Calculated results with some random noise added

Calculations on a substitutional aluminum impurity at the gallium site neighboring a substitutional manganese impurity at the gallium site in GaN (gallium nitride) with approximate HSE06 yield a binding energy Eb (energy released on pairing) for neutral pair from neutral constituents of -0.17 eV.
Calculations on O on P's site next to a vacancy of P in zinc-blende InP (F-43m) with approximate HSE06 (remark: the host may rearrange around O_P–v_P(0)) yield a binding energy Eb (energy released on pairing) for neutral pair from neutral constituents of 1.23 eV.
With approximate HSE06, we obtain for a substitutional sulfur impurity at the oxygen site neighboring a hydrogen interstitial in α-quartz silica (P3221, No. 154) a binding energy Eb (energy released on pairing) for n-type limit, EF = Ec of 0.4 eV.
Calculations on a substitutional aluminum impurity at the gallium site neighboring a substitutional nitrogen impurity at the oxygen site in InGaZnO4 (IGZO) (P2/m, No. 10) (chemically ordered alloy) with approximate HSE06 yield a (2+/0) CTL above the VBM of 1.33 eV.
Calculations on a substitutional yttrium impurity at the hafnium site neighboring a substitutional zirconium impurity at the hafnium site in HfO2 (hafnium oxide) (Pca21, No. 29) with approximate HSE06 yield a binding energy Eb (energy released on pairing) for n-type limit, EF = Ec of -0.29 eV.
Calculations on a substitutional gallium impurity at the aluminum site neighboring a nitrogen interstitial in AlN (aluminum nitride) with approximate HSE06 yield a (+/0) CTL above the VBM of 2.87 eV.
With approximate HSE06, we obtain for W on Hf's site next to a vacancy of O in HfZrO4 (Pc) (an ordered alloy) a binding energy Eb (energy released on pairing) for neutral pair from neutral constituents of 0.7 eV.
With approximate HSE06, we obtain for Cl on O's site next to Sr on Zr's site in monoclinic ZrO2 (P21/c) a (4+/3+) CTL below the CBM of 4.71 eV.
Calculations on a substitutional aluminum impurity at the silicon site neighboring an oxygen interstitial in 4H-silicon carbide (P63mc, No. 186) with approximate HSE06 yield a binding energy Eb (energy released on pairing) for Al(Si)′ + O(i)^{•} -> (Al(Si)-O(i))^{×} of 1.43 eV.
Calculations on a substitutional carbon impurity at the oxygen site neighboring a substitutional indium impurity at the gallium site in monoclinic gallium oxide with approximate HSE06 yield a binding energy Eb (energy released on pairing) for C(O)′′ + In(Ga)^{×} -> (C(O)-In(Ga))′′ of -0.01 eV.